Q: What does ML-r2SCAN give for amorphous ZnO/Y₂O₃-doped SnO₂ (14.4 mol% ZnO and 2.6 mol% Y₂O₃) (remark: a learned potential made the glass)?
A: The total dielectric constant (electronic + ionic) is 14.8.

Q: What does ML-r2SCAN give for LaAlGe (P63/mmc)?
A: The ρ(300 K) is 37.3 uOhm cm.

Task: estimate the ML-r2SCAN+rVV10 result for the (0001) surface of P2Se2S (R-3m).
Answer: surface formation energy 0.18 J/m²

Q: What does ML-r2SCAN+rVV10 with HSE06 band edges give for the CoGa₃(001)/Ag₃PS₄(110) interface (remark: this method failed a lab check)?
A: The barrier height Φ_Bn is 1.15 eV.

Task: estimate the ML-r2SCAN+rVV10 result for Mg2SeS (R3m).
Answer: lattice contribution to the thermal conductivity at 300 K (directional average, single isotope per element, r2SCAN + BTE) 20.5 W/(m·K)

Q: What does ML-r2SCAN give for Hf2Zn5Ga5Au8 (F-43m)?
A: The predicted band gap is 0.00 eV.

Task: estimate the ML-HSE06 result for rhombohedral La₂O₃ (R-3c).
Answer: ε_∞ 3.90

Task: estimate the ML-r2SCAN+rVV10 result for SrAu2SnS4 (I222).
Answer: lattice contribution to the thermal conductivity at 300 K (directional average, single isotope per element, r2SCAN + BTE) 1.02 W/(m·K)